| formula | theory | remark | unrelaxed work of separation [J/m²] |
|---|---|---|---|
| W₃Tc gate electrode on a-Al₂O₃, with 4.5 interfacial O atoms per nm² | ML-DFT (r2SCAN) | a learned potential made the glass | 2.2 |
| CaHf gate electrode on a-ZrO₂, with 2 interfacial O atoms per nm² | ML-DFT (r2SCAN) | a learned potential made the glass | 3.9 |